Machine-learning estimates for possibly hypothetical materials (not calculations):

compound & space group & case & method & remark & result \\
\hline
tetragonal MgZnSe2 & I-42d & single Mg ↔ Zn site swap, charge: 0 & ML-r2SCAN+rVV10 & - & ΔE for site exchange of a nearby atom pair 0.01 eV \\
orthorhombic Li2CaSn3Pd3Ru3 & Pmmn & - & ML-r2SCAN & - & formation energy per atom -0.41 eV/atom \\
tetragonal CdZnGe2P4 & I-4 & yttrium at the cadmium position & ML-HSE06 & further charges may be stable & charge-state transition level (+/0) referenced to the VBM 1.69 eV \\
rhombohedral Cs2Sr2S3 & R-3m & - & ML-r2SCAN+rVV10 & - & incompressibility 27.3 GPa \\
melt-quenched amorphous Zr38Si24Se38 & - & - & ML-r2SCAN+rVV10 & a learned potential made the glass & formation energy -0.95 eV/atom \\
Fe(110) deposited on Ta2C(01−11) & - & - & ML-r2SCAN+rVV10 & this method failed a lab check & work of separation 4.21 J m-2 \\
hexagonal Fe6SnGe & P-6m2 & - & ML-r2SCAN & - & formation energy per atom 0.06 eV/atom \\
(112) orthorhombic Cu5As6 surface & Immm & - & ML-r2SCAN & - & work function 4.82 eV \\
HoCrO3 & Pnma & - & ML-HSE06 & - & ion-clamped dielectric constant 4.61 \\
cubic Li6CaI8 & Fm-3m & - & ML-r2SCAN+rVV10 & - & hole effective mass mh* 1.25 m_e \\
1L h-BN contacted by As(01-12) & - & - & ML-r2SCAN+rVV10 & - & unrelaxed interfacial cleavage energy 0.29 J m-2 \\
orthorhombic Mn6CoRu5 & Immm & - & ML-r2SCAN & - & estimated VBM–CBM gap 0.00 eV \\
tetragonal NbOBr2Cl & P-421m & - & ML-r2SCAN+rVV10, without spin-orbit coupling, averaged at 300 K, over all directions & - & average effective mass of holes 2.98 m_e \\
orthorhombic La3NbO7 & C2221 & - & ML-r2SCAN & - & κL (avg., isotopically pure, 300 K, r2SCAN-BTE) 2.13 W/m-K \\
melt-quenched amorphous Ge22As25Te7Se46 & - & - & an ML model of a learned potential & - & mass density 4.36 g cm⁻³ \\
Hf2O2SeS & P21 & Te on O's site & an ML model of the study of a defect (r2SCAN, against HSE06's band edges) & further charges may be stable & mid-gap defect formation energy in the most favourable chemical-potential limit 3.27 eV \\
Lu2CrSi6 & P6222 & (0001) surface & an ML model of the study of adsorption in HSE06+D4 (starting from r2SCAN's structures) & - & adsorption energy ΔE_H calculated with HSE06+D4 -0.48 eV \\
hexagonal CaPdPu2O6 & P6422 & - & ML-HSE06 & - & estimated VBM–CBM gap 2.02 eV \\
Y & P63/mmc & dilute Ir solute & ML-r2SCAN & - & solution energy referenced to the solute's elemental chemical potential -0.90 eV \\
orthorhombic Ag3Au5S4 & Cmmm & - & ML-r2SCAN & - & incompressibility 48.7 GPa \\
tetragonal BaPd3Sn & I4mm & - & ML-r2SCAN+rVV10 & - & estimated VBM–CBM gap 0.00 eV \\
Ti3Co2Ga3 & P4/mmm & Ti and Co on each other's sites, charge: 0 & ML-r2SCAN & - & ΔE for site exchange of a nearby atom pair 1.19 eV \\
HfCo5SiB2Sb & I-4m2 & - & ML-r2SCAN & - & estimated VBM–CBM gap 0.00 eV \\
orthorhombic NaErNiTe3 & Cmcm & - & ML-r2SCAN+rVV10 & - & rigidity modulus 14.3 GPa \\